None of the values below was calculated or measured; each is a machine-learned estimate of what the named method would yield. Some random noise has been added.

The short answer is that the surrogate HSE06 E_bind (positive if bound) for neutral pair from neutral constituents for the Co_Zr–Hf_Zr pair in monoclinic zirconium(IV) oxide (P2_1/c) is 0.4 eV.
Evaluating the pairing energy for neutral defects (isolated defects minus complex) for a complex of a Sc atom occupying a Hf lattice site and a Bi atom occupying an O lattice site in monoclinic hafnia (P21/c, No. 14) with surrogate HSE06 gives about 1.9 eV.
As for a vacancy–antimony defect pair ($\mathrm{V_{Zn}}$–$\mathrm{Sb_{Zn}}$) in zinc-blende ZnSe, the binding energy (neutral pair from neutral constituents, positive if bound) with surrogate HSE06 comes out at 3.1 eV.
Within surrogate HSE06, the neutral binding energy (referenced to the two isolated neutral defects, positive if pairing is favoured) for an added palladium atom on top of the layer next to the niobium adatom in monolayer MoTe2 comes to about 0.2 eV.
The surrogate HSE06 functional places the association energy for neutral defects (energy released on pairing) for the vacancy–Fe complex (V(Sn)–Feᵢ) in cassiterite (SnO₂) at 9.1 eV.
In this work, the E_bind (neutral defects, isolated defects minus complex) for an Ag–Nb defect pair (Ag_i–Nb_i) in zircon (ZrSiO4) at the surrogate HSE06 level is about -0.49 eV.
The binding energy (positive if they attract) (between neutral defects) obtained with surrogate HSE06 for Al_Zn–Hf_i in ZnGaInO4 (P2/m, modeled as an ordered alloy) is about -0.61 eV.
Method: surrogate HSE06; property: pair binding strength (energy by which the neutral pair lies below its separate neutral constituents); structure: the first-neighbour pair formed by an adsorbed hafnium atom and boron occupying one W site in monolayer WSe2; value: 4.2 eV.
The short answer is that the surrogate HSE06 binding energy (positive if they attract) (between neutral defects) for the Nb_i-Zr_Cd associate in CdTe is about 1.87 eV.
Here the binding energy E_b (neutral pair from neutral constituents, isolated defects minus complex) for a Fe interstitial defect adjacent to a Cl interstitial defect (Feᵢ–Clᵢ) in anatase TiO₂ is given by surrogate HSE06 as 3.0 eV.
We report the surrogate HSE06 binding energy (positive if they attract) (between neutral defects) for the Na interstitial next to a C dopant on a N site in GaN as 3.0 eV.
Using surrogate HSE06, we find that the pairing energy (neutral pair from neutral constituents, energy released on pairing) for the Vac$_{\mathrm{Si}}$-Ag$_{\mathrm{i}}$ associate in alpha-quartz SiO$_{2}$ (P3$_{2}$21, no. 154) is 6.71 eV.
